Predictions of a model fitted to DFT for real and hypothetical materials

tetragonal CaHfNbIr2 (No. 119) was studied in ML-r²SCAN, where its Drude plasma frequency equals 3.49 eV.

Ra8Mo7O24 (P3m1) was studied in ML-r²SCAN, from the Fermi surface, where its average Drude plasma frequency equals 1.28 eV.

triclinic La2Cu4AlSi3 (No. 1) was studied in ML-r²SCAN, where its Drude plasma frequency equals 4.09 eV.

Hf4Ti8Co3Au3 (P3m1) was studied in ML-r²SCAN, where its Drude plasma frequency equals 1.71 eV.

Within ML-r²SCAN, hexagonal Zr4InC2 (No. 194) is found to have a Drude plasma frequency of 3.37 eV.

monoclinic W2Pd3Pt4 (No. 12) was studied in ML-r²SCAN, where its Drude plasma frequency equals 3.59 eV.

Within ML-r²SCAN+rVV10, monoclinic AgNb4P2S20 (No. 15) is found to have a Drude plasma frequency of 0.78 eV.

Within ML-r²SCAN, orthorhombic Ca5PtAu2 (No. 55) is found to have a Drude plasma frequency of 2.87 eV.

Within ML-r²SCAN, monoclinic Sc6Ge2AsS3 (No. 12) is found to have a Drude plasma frequency of 3.30 eV.

Within ML-r²SCAN, hexagonal Mg5In7Co9Ir6 (No. 189) is found to have a Drude plasma frequency of 2.74 eV.

Within ML-r²SCAN, tetragonal La2CoAgSn (No. 123) is found to have a Drude plasma frequency of 3.05 eV.

Within ML-r²SCAN, orthorhombic Ho8MgZn6Sn6Pd (No. 42) is found to have a Drude plasma frequency of 1.93 eV.